CdZn4O5 (P3m1) by ML-r2SCAN, quasi-harmonic to first order => r2SCAN-calculated average linear thermal expansivity at T = 300 K 3.9 ppm/K